Estimates, from a fitted model

Table. ML-estimated band gap [eV].
NdTmS₃ is 2.26
Cd₀.₉₉₇Sb₀.₀₀₃O is 2.45
KCu4GaS4 is 2.09
NaYb(ZrS3)2 is 1.51
CoNi(CN)₄ is 2.96
Ga₂SiSrSe₆ is 2.79
GdMgCN3 is 4.17
Sn₂SbS₁.₅₆Se₀.₄₄I₃ is 1.55